Task: estimate the ML-DFT (r2SCAN) result for aluminum containing dissolved tungsten at 400 kelvin.
Answer: free energy of solute segregation to grain boundaries -0.37 eV

Q: What does ML-DFT (r2SCAN) give for Sn in Co at 550 K?
A: The free energy of solute segregation to grain boundaries is -0.65 eV.

Q: What does ML-DFT (r2SCAN) give for tungsten containing dissolved chlorine at 800 kelvin?
A: The free energy of solute segregation to grain boundaries is -2.78 eV.

Q: What does ML-DFT (r2SCAN) give for copper containing dissolved bromine at 500 kelvin?
A: The free energy of solute segregation to grain boundaries is -1.15 eV.

Task: estimate the ML-DFT (r2SCAN) result for nickel containing dissolved sulfur at 450 kelvin.
Answer: free energy of solute segregation to grain boundaries -1.27 eV

Q: What does ML-DFT (r2SCAN) give for silver containing dissolved technetium at 400 kelvin?
A: The free energy of solute segregation to grain boundaries is -0.04 eV.

Q: What does ML-DFT (r2SCAN) give for Rh in Cu at 900 K?
A: The free energy of solute segregation to grain boundaries is -0.13 eV.

Q: What does ML-DFT (r2SCAN) give for nickel containing dissolved chromium at 700 kelvin?
A: The free energy of solute segregation to grain boundaries is -0.18 eV.

Task: estimate the ML-DFT (r2SCAN) result for tungsten containing dissolved cadmium at 700 kelvin.
Answer: free energy of solute segregation to grain boundaries -1.44 eV

Task: estimate the ML-DFT (r2SCAN) result for aluminum containing dissolved manganese at 800 kelvin.
Answer: free energy of solute segregation to grain boundaries -0.09 eV

Task: estimate the ML-DFT (r2SCAN) result for B in Ru at 550 K.
Answer: free energy of solute segregation to grain boundaries -1.67 eV

Task: estimate the ML-DFT (r2SCAN) result for Bi in Co at 600 K.
Answer: free energy of solute segregation to grain boundaries -1.06 eV

Q: What does ML-DFT (r2SCAN) give for tantalum containing dissolved chromium at 650 kelvin?
A: The free energy of solute segregation to grain boundaries is -0.62 eV.

Task: estimate the ML-DFT (r2SCAN) result for Be in Al at 550 K.
Answer: free energy of solute segregation to grain boundaries -0.38 eV

Task: estimate the ML-DFT (r2SCAN) result for copper containing dissolved technetium at 650 kelvin.
Answer: free energy of solute segregation to grain boundaries -0.30 eV

Q: What does ML-DFT (r2SCAN) give for titanium containing dissolved potassium at 750 kelvin?
A: The free energy of solute segregation to grain boundaries is -0.49 eV.